Approximate values: calculated results with some random noise added.

When Ti in the Co matrix (T = 650 K) is treated with approximate DFT (r2SCAN), the free energy of grain boundary segregation is -0.5 eV.
Property: work of separation W_sep; system: Hf (0001) on top of Ta2C (01−11); approximate r2SCAN+rVV10 value: about 3.9 J/m2.
When O replacing N at the interface between AlN and the GaN(0001) substrate (2.85×10¹⁴ per cm²) is treated with approximate DFT (r2SCAN), the E(dopant in AlN) − E(dopant in GaN) is 0.57 eV.
For an interstitial hydrogen atom complexed with a zirconium dopant on a silicon site in quartz (SiO2) (P3221), approximate hybrid DFT (HSE06) gives the pair binding energy for Fermi energy at the conduction band edge (isolated defects minus complex) as about 0.24 eV.
The short answer is that the approximate DFT (r2SCAN) (0 0 1) in-plane migration barrier (upper bound) for Al migration by the vacancy mechanism in Ga2O3 (C2/m, β-phase, on Ga's site, paired with a vacancy of Ga, charge -3) (remark: r2SCAN's barrier changed by -0.31 eV from the smaller supercell to the larger, so it may not be converged in the cell's size) is 2.54 eV.
With the approximate DFT (r2SCAN) functional, the ε(0/+2) − Ev for a missing oxygen atom in indium gallium zinc oxide (InGaZnO4) (P2/m, an ordered alloy) works out to 1.76 eV.
Here the pair binding energy for neutral pair from neutral constituents (isolated defects minus complex) for Na on Cd's site next to interstitial H in zinc-blende CdTe (F-43m) is given by approximate hybrid DFT (HSE06) as about 1.9 eV.
Turning to the Mo Σ5(310) GB with C_i (site 1) + O_i (site 2) + C_Mo (tight site), the approximate r2SCAN (Ansatz, on a learned potential's structure, coarse mesh) segregation energy per defect amounts to about -1.99 eV.
Entry for Co in the Mo matrix (T = 700 K): approximate DFT (r2SCAN) free energy of grain boundary segregation = about -0.9 eV.
At the approximate HSE06 + spin-orbit coupling level, the conduction-band edge of GaAs0.8125Sb0.1875 above that of In0.0625Ga0.9375As0.875P0.125 for the In0.0625Ga0.9375As0.875P0.125–GaAs1−xSbx (x = 0.1875) heterointerface grown on GaAs(110) is about -0.1 eV.
